Neural-network predictions (not calculations).

* As (C2/m): ML-r2SCAN+rVV10 estimated electronic band gap 0.47 eV
* amorphous Ta–Zn–O–N (24.4 at.% Ta, 13.7 at.% Zn, 36.5 at.% O and 25.4 at.% N): ML-r2SCAN with HSE06's shift (remark: a learned potential made the glass; this method failed a lab check) estimated band gap energy by the Tauc method 3.32 eV